Output of a DFT surrogate for real and hypothetical materials (not calculations)

tetragonal Mg<sub>2</sub>CaZn<sub>2</sub>Se<sub>5</sub> (I-4m2) was studied in ML-r2SCAN+rVV10 and r2SCAN, where its maximum longitudinal piezoelectric voltage coefficient g<sub>33</sub>* equals 81 mV m/N.
Within ML-r2SCAN+rVV10, monoclinic Y<sub>5</sub>SiO<sub>5</sub> (C2/m) is found to have a L* of 51.2.